All values below are estimates from a machine-learned model of what the named method would give, not calculations or measurements. Some random noise has been added.

The short answer is that the estimated r2SCAN best-site segregation energy (interface minus semiconductor interior) for a single Zn interstitial at the interface that Ge(110) forms with V3Si (remark: an idealized interface) is -2.7 eV.
[estimated r2SCAN] The segregation energy per dopant atom for one vanadium atom in an interstitial position at the SiGe(001) face beneath a layer of Er5Si3 (remark: an idealized interface) is -1.9 eV.
Within the estimated r2SCAN approximation, the dopant segregation energy (best interface site relative to the semiconductor interior, negative if the interface is preferred) for substitutional C at the interface of amorphous HfO1.22N0.52 on SiGe(001) (remark: an idealized interface; a learned potential made the glass) takes the value -1.35 eV.
The entry for In on the Si sublattice at the Mo3Ge (A15)/Si(110) interface (remark: an idealized interface) records the estimated r2SCAN minimum segregation energy (interface minus semiconductor interior, at the most favourable site) as -1.1 eV.
What does estimated r2SCAN give for the segregation energy per atom (most stable interface position minus a position inside the semiconductor) of the H interstitial at an interface site in the amorphous Zr0.8Sc0.2O1.9/Ge(001) stack (remark: an idealized interface; a learned potential made the glass)? -0.9 eV.
Result for the Cu interstitial at the Si(001) face beneath a layer of Lu5Si3 (remark: an idealized interface), estimated r2SCAN level, interface segregation energy (lowest-energy interface site minus semiconductor bulk site): -1.7 eV.
Our estimated r2SCAN estimate of the segregation energy (dopant energy at the best interface site minus that inside the semiconductor) for an interstitial Co atom where amorphous Al0.5Ca0.5O0.91N0.23 meets Si3Ge(001) (remark: an idealized interface; a learned potential made the glass) is -1.1 eV.
For an interface between Be and SiGe(001) containing the N_Si substitutional defect (remark: an idealized interface), the segregation energy (negative when the best interface site is more stable than a site inside the semiconductor) expected from estimated r2SCAN is -2.47 eV.
When the S_Si substitutional defect at the interface that SiGe(001) forms with Ti2In5 (remark: an idealized interface) is treated with estimated r2SCAN, the segregation energy (final minus initial energy as the dopant leaves the semiconductor interior for the best interface site) is -3.2 eV.
We report the estimated r2SCAN best-site segregation energy (interface minus semiconductor interior) for a single vanadium interstitial at the boundary between Si(001) and a film of Pd5B2 (remark: an idealized interface) as -1.8 eV.
Modelling Al at a site normally held by Si at the interface of HfRu on Si(110) (remark: an idealized interface) with estimated r2SCAN, one finds that the interfacial segregation energy (energy at the preferred interface site, taking the semiconductor interior as zero) is -1.47 eV.
